Estimated by a model fitted to DFT

formula  space group  case  theory  remark  result
wurtzite GaN  P63mc  nearest-neighbour configuration of interstitial Fe and the F interstitial  ML-estimated HSE06  shallow levels aren't counted  transition level above valence band (+2/+1) 0.48 eV
θ-Al2O3  -  V_Al defect immediately neighbouring one Cr atom in an interstitial position  ML-estimated HSE06  shallow levels aren't counted  transition level above valence band (-1/-2) 4.24 eV